Predictions of a model fitted to DFT for possibly hypothetical materials (not simulated directly):

* Ra3CaHfTa2O14 (space group C2/c, monoclinic): ML-DFT (r2SCAN) electronic dielectric constant 3.7
* Ba2Sr3As4 (space group P21/c, monoclinic), strontium monovacancy: ML-r2SCAN with HSE06 band edges (remark: further charges may be stable) charge-state transition level (0/-) referenced to the VBM 0.2 eV
* Ga7OsAs8S32 (space group C2, monoclinic): ML-DFT (r2SCAN) predicted VBM–CBM gap 0.7 eV
* interface between Hf2Au and Ga2AsSb (001): ML-DFT (r2SCAN) energy per unit interface area 0.3 J m-2
* Ni5SnAs2 (space group Cmcm, orthorhombic): ML-DFT (r2SCAN) bulk modulus K 152 GPa
* Ta4In2C (space group I4/mmm): ML-DFT (r2SCAN) modulus of rigidity 71 GPa
* Hf2Si on 4H-SiC(000-1): ML-DFT (r2SCAN) energy per unit interface area 1.7 J m-2
* double-layer VTe2: ML-r2SCAN+rVV10 (remark: this method failed a lab check) separation work 0.36 J m-2
* K2Nd4Re2C3O12 (10-10) surface (space group P321, trigonal), from the bulk band edges: ML-hybrid DFT (HSE06) (remark: 4f levels left out) IP 3.9 eV
* Fe11Ga3 (space group Amm2), (171) surface: ML-DFT (r2SCAN) E_surf 2.0 J m-2
* a-Mg0.41Al0.39Si0.2O1.4: ML-DFT (r2SCAN) (remark: a learned potential made the glass) predicted bandgap with tail states 4.0 eV
* Sr2TiO4 (001) (K2NiF4 structure) with a CoAl (110) overlayer: ML-r2SCAN+rVV10 with HSE06 band edges n-type Schottky barrier height 0.7 eV